crystal	theory	density [g/cm³]
melt-quenched amorphous Sb16Se84	an ML model of a learned potential	4.61